Learned estimates of DFT results

## amorphous Si0.79Ti0.21OxNy (N/(N+O) = 0.07)
ML-r2SCAN meta-GGA results
remark: a learned potential made the glass
energy of formation: -2.79 eV atom⁻¹

## amorphous Si0.43La0.29Ta0.2Al0.08O1.915
ML-r2SCAN meta-GGA results
remark: a learned potential made the glass
energy of formation: -3.20 eV atom⁻¹

## amorphous Ga60Al40 oxide
ML-r2SCAN meta-GGA results
remark: a learned potential made the glass
energy of formation: -2.59 eV atom⁻¹

## amorphous Ga11Se15Te74
ML-r2SCAN+D3 results
remark: a learned potential made the glass
energy of formation: -0.02 eV atom⁻¹

## amorphous Ge47Se9Te44
ML-r2SCAN+D3 results
remark: a learned potential made the glass
energy of formation: 0.03 eV atom⁻¹

## amorphous As50Sb5Se45
ML-r2SCAN+D3 results
remark: a learned potential made the glass
energy of formation: 0.01 eV atom⁻¹

## amorphous S60Sb7Se24Si9
ML-r2SCAN+D3 results
remark: a learned potential made the glass
energy of formation: -0.11 eV atom⁻¹

## amorphous Ta0.83Mg0.17OxNy (N/(N+O) = 0.14)
ML-r2SCAN meta-GGA results
remark: a learned potential made the glass
energy of formation: -2.58 eV atom⁻¹

## amorphous Si0.43Ta0.33Al0.24O2.045
ML-r2SCAN meta-GGA results
remark: a learned potential made the glass
energy of formation: -2.96 eV atom⁻¹

## amorphous Al0.49Si0.26Y0.13Ta0.12O1.75
ML-r2SCAN meta-GGA results
remark: a learned potential made the glass
energy of formation: -3.13 eV atom⁻¹

## amorphous Sr0.64Y0.23Ta0.13O1.31
ML-r2SCAN meta-GGA results
remark: a learned potential made the glass
energy of formation: -3.07 eV atom⁻¹

## amorphous Ti0.88Y0.12O1.94
ML-r2SCAN meta-GGA results
remark: a learned potential made the glass
energy of formation: -2.77 eV atom⁻¹

## amorphous Si0.56La0.44OxNy (N/(N+O) = 0.12)
ML-r2SCAN meta-GGA results
remark: a learned potential made the glass
energy of formation: -3.08 eV atom⁻¹

## amorphous Ga0.62Al0.34Ti0.04O1.52
ML-r2SCAN meta-GGA results
remark: a learned potential made the glass
energy of formation: -2.58 eV atom⁻¹

## amorphous Si0.59Sr0.28Ta0.13OxNy (N/(N+O) = 0.33)
ML-r2SCAN meta-GGA results
remark: a learned potential made the glass
energy of formation: -2.38 eV atom⁻¹

## amorphous Si0.55La0.39Ti0.06OxNy (N/(N+O) = 0.23)
ML-r2SCAN meta-GGA results
remark: a learned potential made the glass
energy of formation: -2.82 eV atom⁻¹

## amorphous As41Se17Sn5Te37
ML-r2SCAN+D3 results
remark: a learned potential made the glass
energy of formation: 0.06 eV atom⁻¹

## amorphous Ge30Tl32S22Se16
ML-r2SCAN+D3 results
remark: a learned potential made the glass
energy of formation: -0.38 eV atom⁻¹

## amorphous Si53Al47 oxynitride with 37% N
ML-r2SCAN meta-GGA results
remark: a learned potential made the glass
energy of formation: -2.24 eV atom⁻¹

## amorphous As32Si15Ga10S43
ML-r2SCAN+D3 results
remark: a learned potential made the glass
energy of formation: -0.33 eV atom⁻¹

## amorphous Ge0.81Sc0.1Ti0.09O1.95
ML-r2SCAN meta-GGA results
remark: a learned potential made the glass
energy of formation: -2.30 eV atom⁻¹

## amorphous As57Ga8Se35
ML-r2SCAN+D3 results
remark: a learned potential made the glass
energy of formation: -0.05 eV atom⁻¹

## amorphous Si0.73Mg0.27O1.73
ML-r2SCAN meta-GGA results
remark: a learned potential made the glass
energy of formation: -2.91 eV atom⁻¹

## amorphous Si0.59Y0.25Al0.16OxNy (N/(N+O) = 0.08)
ML-r2SCAN meta-GGA results
remark: a learned potential made the glass
energy of formation: -3.00 eV atom⁻¹